# Neural-network predictions for known or invented materials (not calculations)

With ML-r²SCAN+rVV10, we obtain for the Y_Te–Te_Y double antisite in Li1 Te5 Y1 (Cmcm) (charge: 0) a site-exchange energy for two neighboring atoms of 1.87 eV.
Calculations on V and Cu on each other's sites in CuV (C2/m) (charge: 0) with ML-r2SCAN meta-GGA yield a site-exchange energy for two neighboring atoms of 0.87 eV.
Calculations on the Pd_K–K_Pd double antisite in K2 Pd1 (Fm-3m) (charge: 0) with ML-r2SCAN meta-GGA yield a site-exchange energy for two neighboring atoms of 1.88 eV.
Calculations on the In_Bi–Bi_In double antisite in Al7 Bi1 In24 P32 (P-43m) (charge: 0) with ML-r²SCAN+rVV10 yield a site-exchange energy for two neighboring atoms of -0.24 eV.
With ML-r2SCAN meta-GGA, we obtain for Rh and Pa on each other's sites in La2PaRh2 (P4/mbm) (charge: 0) a site-exchange energy for two neighboring atoms of 1.76 eV.
With ML-r2SCAN meta-GGA, we obtain for Rh and Pd on each other's sites in TaRhPd2 (Cccm) (charge: 0) a site-exchange energy for two neighboring atoms of 0.22 eV.
Calculations on the Cs_Hg–Hg_Cs double antisite in Au5 Bi4 Cs5 Hg1 (P2/m) (charge: 0) with ML-r2SCAN meta-GGA yield a site-exchange energy for two neighboring atoms of 1.49 eV.
With ML-r2SCAN meta-GGA, we obtain for the Ir_Ru–Ru_Ir double antisite in Ir1 O4 Ru1 (I4_1md) (charge: 0) a site-exchange energy for two neighboring atoms of 0.02 eV.
Calculations on Ag and Rh on each other's sites in As8Rh2Ag3 (C2/m) (charge: 0) with ML-r2SCAN meta-GGA yield a site-exchange energy for two neighboring atoms of 1.03 eV.
Calculations on the Li_Pt–Pt_Li double antisite in Li1 Mn2 Pt5 (Cmmm) (charge: 0) with ML-r2SCAN meta-GGA yield a site-exchange energy for two neighboring atoms of 0.74 eV.
Calculations on the Bi_Sn–Sn_Bi double antisite in Bi3 Sn1 (R-3m) (charge: 0) with ML-r2SCAN meta-GGA yield a site-exchange energy for two neighboring atoms of 0.09 eV.
Calculations on the P_Se–Se_P double antisite in lithium tetraselenophosphate (Pmn2_1) (charge: 0) with ML-r2SCAN meta-GGA yield a site-exchange energy for two neighboring atoms of 3.53 eV.
With ML-r2SCAN meta-GGA, we obtain for the Pt_Hf–Hf_Pt double antisite in Hf4 In5 Pt2 (P2/m) (charge: 0) a site-exchange energy for two neighboring atoms of 2.22 eV.
Calculations on Cu and Be on each other's sites in Cu2BeGa2S5 (Cm) (charge: 0) with ML-r2SCAN meta-GGA yield a site-exchange energy for two neighboring atoms of -0.01 eV.
With ML-r2SCAN meta-GGA, we obtain for Rb and Ni on each other's sites in Cs2Rb4Ni2PdSe9 (Pmn21) (charge: 0) a site-exchange energy for two neighboring atoms of 2.16 eV.
Calculations on the Pd_Te–Te_Pd double antisite in Pd3 Te4 (Fd-3m) (charge: 0) with ML-r2SCAN meta-GGA yield a site-exchange energy for two neighboring atoms of 2.21 eV.
With ML-r2SCAN meta-GGA, we obtain for the Mg_Ni–Ni_Mg double antisite in Ca6 Cr4 Mg5 Ni25 (Pm) (charge: 0) a site-exchange energy for two neighboring atoms of 0.25 eV.
Calculations on the Fe_Pt–Pt_Fe double antisite in Fe1 Pt3 (Pm-3m) (charge: 0) with ML-r2SCAN meta-GGA yield a site-exchange energy for two neighboring atoms of 0.81 eV.
Calculations on the Ag_Gd–Gd_Ag double antisite in Ag2 Gd1 Mg2 Zr1 (P-3m1) (charge: 0) with ML-r2SCAN meta-GGA yield a site-exchange energy for two neighboring atoms of 1.19 eV.
Calculations on the Sn_Cu–Cu_Sn double antisite in Cu3 Sn4 (C2/m) (charge: 0) with ML-r2SCAN meta-GGA yield a site-exchange energy for two neighboring atoms of 1.21 eV.
With ML-r2SCAN meta-GGA, we obtain for the Ag_Mg–Mg_Ag double antisite in Ag2 Mg1 S4 Si1 (I-4) (charge: 0) a site-exchange energy for two neighboring atoms of 0.45 eV.
Calculations on the Zn_Si–Si_Zn double antisite in chalcopyrite ZnSiSb2 (charge: 0) with ML-r2SCAN meta-GGA yield a site-exchange energy for two neighboring atoms of 0.66 eV.
With ML-r²SCAN+rVV10, we obtain for the C_H–H_C double antisite in C5H6CoO4 (P2/c) (charge: 0) a site-exchange energy for two neighboring atoms of 1.41 eV.
Calculations on the Al_Li–Li_Al double antisite in Al1 Li5 S4 (P2_1/m) (charge: 0) with ML-r2SCAN meta-GGA yield a site-exchange energy for two neighboring atoms of 1.72 eV.